Estimates, from a fitted model

# ML-estimated E_g [eV]; ML-estimated formation enthalpy per atom [eV/atom]; ML-estimated Debye temperature [K]
Cu2PS3 (P2_1/c): 2.3 -0.34 299
Na2CdGeO4: 3.7 -1.9 340
Tl0.8Rb0.2CuSe2: 1.0 -0.32 178
CdSe0.9O0.1: 1.6 -0.74 181
NiIn2O4 (nickel indium oxide): 2.6 -1.7 409
K4SnTe4 (potassium tin telluride): 1.6 -1.0 133
Y2ZnTiO6: 3.6 -3.3 505
Pd3P2O8: 2.4 -1.6 295
ordered Al0.5In0.5S: 2.0 -1.0 262
EuTbCu0.8Ag0.2S3: 1.9 -1.9 263
Na0.2Li2.8N (sodium lithium nitride): 2.2 -0.42 631
MgFe4S5 (magnesium iron sulfide): 0.9 -0.74 326
Rb0.5Na0.5GeNbS5: 1.9 -0.9 237
ErCl2.4I0.6: 4.9 -2.4 152
Rb3GaS3 (rubidium gallium sulfide): 3.5 -1.4 184
BaZr0.97Fe0.03O3: 3.8 -3.6 534
Cs2CuSe2O6: 2.8 -1.4 203
In1.2Al0.8HgS4 (indium aluminum mercury sulfide) (Fd-3m): 2.1 -0.80 237
HoFeS0.45O2.55: 1.6 -2.6 381
RbAlI3F7: 2.7 -2.2 195
Cu0.72Zn1.28O (copper zinc oxide): 1.6 -1.1 334
Cs2ZnPb3Se8 (cesium zinc lead selenide) (P2_12_12_1): 1.3 -0.64 134
TbGa(SbO4)2: 3.6 -2.3 469
Ba2Cu3O7Ca: 1.2 -1.9 364
Y2W0.08Mo0.92O6 (yttrium tungsten molybdenum oxide): 3.1 -3.1 434
Li2ZnSiS4: 4.0 -1.2 373
Cu3Ni2SbO6: 2.0 -1.1 391
GaP0.7Sb0.3: 1.7 -0.40 372
Ge0.15P0.85OsS: 1.3 -0.54 461
Ba3V2S9: 1.7 -1.5 224
K3ScBr6 (potassium scandium bromide): 4.0 -2.0 158
Al0.12Ga0.88As (F-43m): 1.6 -0.44 341